Estimates for ideal, clean interfaces

Bi2Al4O9(100) on top of NaCl(110)
functional: estimated r2SCAN+rVV10
ideal work of separation: 0.53 J m⁻²

Fm-3m TiN(100) on Cmcm YGe(001)
functional: estimated r2SCAN+rVV10
ideal work of separation: 1.16 J m⁻²

MgPd(111) on top of YRh2(111)
functional: estimated r2SCAN+rVV10
ideal work of separation: 2.73 J m⁻²

P63/mmc Tc(10-10) on Ima2 Ba2In2O5(100)
functional: estimated r2SCAN+rVV10
remark: this method failed a lab check: work of separation
ideal work of separation: 2.59 J m⁻²

TaC(100) on top of PtSb(10-11)
functional: estimated r2SCAN+rVV10
ideal work of separation: 2.01 J m⁻²

Rh(001) on Ti-ended Ti2SC(0001) (211 MAX structure)
functional: estimated r2SCAN+rVV10
remark: this method has passed no lab check, and failed one on pairs that react
ideal work of separation: 6.17 J m⁻²

MoSi2(001) on top of Na(110)
functional: estimated r2SCAN+rVV10
ideal work of separation: 1.46 J m⁻²

Pnma SrY2O4(001) on Pnma P2O5(100)
functional: estimated r2SCAN+rVV10
ideal work of separation: 0.69 J m⁻²

Pd3Sn(100) on top of PbSe(100)
functional: estimated r2SCAN+rVV10
remark: this method failed a lab check: work of separation
ideal work of separation: 1.83 J m⁻²

cubic SrZrO3(110) on top of RbSmS2(10-14)
functional: estimated r2SCAN+rVV10
ideal work of separation: 0.9 J m⁻²

RbN3(001) on top of CdGeAs2(101)
functional: estimated r2SCAN+rVV10
ideal work of separation: 0.54 J m⁻²

TiW(110) [bcc (110)] on top of TiSi(210)
functional: estimated r2SCAN+rVV10
ideal work of separation: 3.8 J m⁻²

SnO2(110) on top of ScPtSb(110)
functional: estimated r2SCAN+rVV10
ideal work of separation: 1.5 J m⁻²

ScPt3(100) on top of ScRh3(111)
functional: estimated r2SCAN+rVV10
ideal work of separation: 3.94 J m⁻²

Ru(0001) coating on MoB(110)
functional: estimated r2SCAN+rVV10
remark: this method has passed no lab check, and failed one on pairs that react
ideal work of separation: 4.7 J m⁻²

V3S(110) on top of cubic GaN(110)
functional: estimated r2SCAN+rVV10
remark: this method failed a lab check: work of separation
ideal work of separation: 2.53 J m⁻²

A15 W(111) on top of HfTe2(0001)
functional: estimated r2SCAN+rVV10
ideal work of separation: 2.06 J m⁻²

F-43m BeSe(100) on Cmcm CaSO4(010)
functional: estimated r2SCAN+rVV10
ideal work of separation: 0.65 J m⁻²

Mo(100) on top of Au(110)
functional: estimated r2SCAN+rVV10
ideal work of separation: 3.62 J m⁻²

Nb(100) on top of Mo3Te4(10-11)
functional: estimated r2SCAN+rVV10
ideal work of separation: 2.34 J m⁻²

NdHg(100) on top of zinc-blende BN(100)
functional: estimated r2SCAN+rVV10
remark: this method failed a lab check: work of separation
ideal work of separation: 3.99 J m⁻²

Zn(0001) coating on Mo-terminated Mo3Si(001)
functional: estimated r2SCAN+rVV10
remark: this method has passed no lab check, and failed one on pairs that react
ideal work of separation: 2.98 J m⁻²

Zr2Se(100) on top of CoPt(001)
functional: estimated r2SCAN+rVV10
ideal work of separation: 3.68 J m⁻²

KTaO3(110) on top of GaAs(110)
functional: estimated r2SCAN+rVV10
ideal work of separation: 1.08 J m⁻²